Output of a DFT surrogate for materials that may not exist:

PtBSi2 in C2/m; ML-DFT-r2SCAN; estimated band gap: 0.00 eV
amorphous Si25Te75; ML-r2SCAN+D3 (remark: a learned potential made the glass); formation energy per atom: 0.04 eV atom⁻¹